1. glassy GeSbTeSe (atomic ratio Ge:Sb:Te:Se = 5:9:31:55): ML-r2SCAN+D3 (remark: a learned potential made the glass) formation energy E_f 0.00 eV per atom
2. Mn-Pt-Cu compound MnPt4Cu4 (space group C2/m): ML-r2SCAN meta-GGA B_0 197 GPa
3. BeSr/amorphous Al2O3: ML-r2SCAN meta-GGA (remark: a learned potential made the glass) unrelaxed work of separation 2.45 J/m²
4. sodium lithium niobium selenide NaLiNb2Se4 (space group P-3m1), (0001)-oriented surface: ML-r2SCAN meta-GGA surface energy σ 0.65 J/m²
5. PdSe2 (space group C2/c), (11-2) surface, from the bulk band edges: ML-r2SCAN meta-GGA VBM depth below vacuum 5.55 eV
6. interface of PbHfO3 with K0.5Ag0.5TaO3, coherently strained to (001)-oriented BaSnO3: an ML model of a dielectric-dependent hybrid + SOC (remark: this method failed a lab check) conduction band lineup (K0.5Ag0.5TaO3 measured from PbHfO3) -0.45 eV
7. Pt3Sn3Be5Ti5ZrY3 (space group P4/nmm): ML-r2SCAN meta-GGA G-modulus 60 GPa
8. Ba-Fe-Nb compound BaFe2Nb2 (space group I4/mmm), (105)-oriented surface: ML-r2SCAN meta-GGA work function φ 2.72 eV
9. cubic YN(100) covered by δ-NbN(100): ML-r2SCAN+rVV10 (remark: this method failed a lab check) interfacial work of separation 1.30 J/m²
10. Fm-3m BaTe(100) on Fd-3m MgAl2O4(110): ML-r2SCAN+rVV10 (remark: this method failed a lab check) interfacial work of separation 0.79 J/m²
11. La-Rh-Pt-Ga compound LaRhPtGa2 (space group P4/nmm): ML-r2SCAN meta-GGA predicted bandgap energy 0.00 eV
12. orthorhombic LaAsTe(100) on a tetragonal BaTiO3(110) substrate, fit 2: ML-r2SCAN+rVV10 with HSE06 band edges valence band lineup (LaAsTe measured from BaTiO3) 3.33 eV